A machine-learned model estimated all of the following values to approximate the stated functional; they are not calculations or measurements. Some random noise has been added.

Turning to an extra Na atom between lattice sites and one Cu atom in an interstitial position in adjacent positions in the Ge lattice, the ML-HSE06 binding energy (cost of moving the two defects far apart, all species neutral) amounts to 1.2 eV.
The ML-r2SCAN+rVV10 value of the work of adhesion (energy per area to part the interface into relaxed surfaces, leaving the impurity where the energy is lower) for the interface between Ag(001) and rutile-type IrO2(100) containing 1.1e15 atoms/cm² of O (remark: this method has passed no lab check, and failed one on pairs that react) is about 2.9 J/m2.
The value we adopt for the ML-HSE06 pair dissociation energy (energy needed to split the neutral pair into isolated neutral defects) of the 1NN complex of a single P atom replacing S with H at a site normally held by S in monolayer WS2 is 1.0 eV.
Turning to the vanadium interstitial held at a cluster of two Ga substituted next to a vacancy in Si, the ML-HSE06 trap binding energy (last interstitial only, all species neutral, positive if trapped) amounts to about 2.13 eV.
Using ML-HSE06, we find that the binding energy for the nearest-neighbour configuration of a substitutional O atom and substitutional La on the Si site in silicon (remark: all defects neutral) is 3.4 eV.
